Estimated by a model fitted to DFT

1. α-quartz SiO2, Nb_Si-S_O pair: estimated hybrid DFT (HSE06) complex binding energy for neutral defects (> 0 is attractive) 0.65 eV
2. monoclinic HfO2 (space group P21/c), La on Hf's site next to Se on O's site: ML-hybrid DFT (HSE06) (remark: shallow levels aren't counted) (5+/3+) charge transition level above the VBM 0.93 eV
3. WS2 (space group P6_3/mmc), diffusion of interstitial Cd, bulk 2H, q = +2: ML-predicted hybrid DFT (HSE06) migration barrier 0.81 eV
4. α-BeO, Cl_O-Li_i pair: surrogate hybrid DFT (HSE06) (remark: shallow levels aren't counted) (0/2-) charge transition level above the VBM 8.95 eV
5. ZnTe (space group F-43m), diffusion of interstitial Au, zinc-blende, q = +1: ML-DFT (r2SCAN) migration barrier 0.42 eV
6. C (space group Fd-3m), v_C-Cl_i pair: ML-hybrid DFT (HSE06) complex binding energy for v_C′ + Cl_i• ⇌ (v_C–Cl_i)× (> 0 is attractive) 7.7 eV
7. baddeleyite (ZrO2), Mo_Zr-N_i pair: surrogate hybrid DFT (HSE06) complex binding energy for Mo_Zr× + N_i′ ⇌ (Mo_Zr–N_i)′ (> 0 is attractive) 0.76 eV
8. HfZrO4 (space group Pc), I_O-v_Zr pair, ordered arrangement of the alloy atoms: estimated hybrid DFT (HSE06) complex binding energy for I_O••••• + v_Zr× ⇌ (I_O–v_Zr)••••• (> 0 is attractive) 6.27 eV
9. TiN (space group Fm-3m), migration of the P_N–v_N pair, rock-salt: estimated DFT (r2SCAN) migration barrier 3.93 eV
10. BN (space group P6_3/mmc), diffusion of interstitial La, hexagonal, q = +1: estimated hybrid DFT (HSE06) migration barrier 0.4 eV
11. YF3 (space group Pnma), N migration by the interstitial mechanism, orthorhombic, charge +3: ML-DFT (r2SCAN) migration barrier 1.04 eV
12. InP (space group F-43m), diffusion of interstitial Mo, zinc-blende, q = +1: ML-estimated DFT (r2SCAN) migration barrier 1.04 eV
13. α-quartz GeO2 (space group P3121), Ga on Ge's site next to In on Ge's site: ML-hybrid DFT (HSE06) complex binding energy for Ga_Ge× + In_Ge• ⇌ (Ga_Ge–In_Ge)• (> 0 is attractive) 0.95 eV
14. Si2N2O (space group Cmc2_1), migration of the C_N–v_N pair, orthorhombic, q = 0: surrogate hybrid DFT (HSE06) migration barrier 4.6 eV
15. 4H-SiC (space group P6_3mc), Ga_Si-Sn_C pair: ML-estimated hybrid DFT (HSE06) complex binding energy for Fermi level at the conduction band minimum (> 0 is attractive) -0.17 eV
16. diamond cubic Si (space group Fd-3m), Pd on Si's site next to interstitial Cl: ML-predicted hybrid DFT (HSE06) complex binding energy for Pd_Si× + Cl_i• ⇌ (Pd_Si–Cl_i)• (> 0 is attractive) 0.98 eV